Estimates for ideal, clean interfaces

## rhombohedral Y2C(0001) on top of CaFe2O4-type SrIn2O4(101)
ML-estimated r2SCAN+rVV10 results
remark: this method failed a lab check: work of separation
work of separation (WoS): 2.95 J m⁻²

## bcc W(110) on top of L21 Co2FeAl(100)
ML-estimated r2SCAN+rVV10 results
work of separation (WoS): 5.16 J m⁻²

## half-Heusler LiAlGe(110) on top of cubic BAs(110)
ML-estimated r2SCAN+rVV10 results
work of separation (WoS): 1.23 J m⁻²

## hexagonal AlB2(0001) on top of fcc Cu(110)
ML-estimated r2SCAN+rVV10 results
work of separation (WoS): 3.26 J m⁻²

## P6/mmm TiB2(10-11) on Cmcm TaB(010)
ML-estimated r2SCAN+rVV10 results
work of separation (WoS): 4.89 J m⁻²

## hexagonal Nb3Se4(10-10) on top of orthorhombic Pd3B(110)
ML-estimated r2SCAN+rVV10 results
work of separation (WoS): 1.73 J m⁻²

## I4/mcm Ta5Si3(110) on P-1 HfZrO4(101) [baddeleyite (-101)]
ML-estimated r2SCAN+rVV10 results
remark: this method failed a lab check: work of separation
work of separation (WoS): 2.3 J m⁻²

## fcc Al(110) on top of cubic Na2Se(111)
ML-estimated r2SCAN+rVV10 results
remark: this method failed a lab check: work of separation
work of separation (WoS): 0.43 J m⁻²

## hexagonal TiSe(10-10) on top of body-centered tetragonal In(110)
ML-estimated r2SCAN+rVV10 results
work of separation (WoS): 0.84 J m⁻²

## hexagonal ZrNi3(0001) on top of L12 NbRh3(111)
ML-estimated r2SCAN+rVV10 results
work of separation (WoS): 5.44 J m⁻²

## monoclinic Nb6C5(11-1) on top of bcc Cr(100)
ML-estimated r2SCAN+rVV10 results
work of separation (WoS): 3.57 J m⁻²

## orthorhombic ScSi(010) on top of orthorhombic Sr2Si(100)
ML-estimated r2SCAN+rVV10 results
remark: this method failed a lab check: work of separation
work of separation (WoS): 0.82 J m⁻²

## Cmcm BaPd(010) on Pm-3m AuZn(110)
ML-estimated r2SCAN+rVV10 results
work of separation (WoS): 1.48 J m⁻²

## Fm-3m Au(111) on Fd-3m ZrW2(110)
ML-estimated r2SCAN+rVV10 results
work of separation (WoS): 4.23 J m⁻²

## hexagonal Zr5Si3(10-10) on top of cubic MgSe(100)
ML-estimated r2SCAN+rVV10 results
remark: this method failed a lab check: work of separation
work of separation (WoS): 1.79 J m⁻²

## Be(0001)/TiO2(101) (anatase type) interface
ML-estimated r2SCAN+rVV10 results
remark: this method failed a lab check: a work of adhesion's change between two substrates
interfacial cleavage energy: 0.9 J m⁻²